Predictions of a model fitted to DFT (not simulated directly)

| formula | symmetry | case | method | ionization energy [eV] |
|---|---|---|---|---|
| MgZrF6 | No. 148 | (01-12) surface plane | ML-r²SCAN+rVV10 | 10.26 |
| KCuO | No. 139 | (110) surface plane | ML-r²SCAN | 2.78 |
| Gd2VO4(PO4) | No. 119 | (100) surface plane | ML-r²SCAN | 7.39 |
| K3ScSb2 | No. 72 | (100) surface plane | ML-r²SCAN+rVV10 | 2.59 |
| BaCa3P4N8 | No. 166 | (0001) surface plane | ML-r²SCAN+rVV10 | 2.59 |
| GaB4As5 | No. 82 | (110) surface plane | ML-r²SCAN | 5.25 |
| Y5Nb2GeO14 | No. 1 | (-132) surface plane | ML-r²SCAN | 4.75 |
| Ir2Si3Te3 | No. 148 | (0001) surface plane | ML-r²SCAN+rVV10 | 5.09 |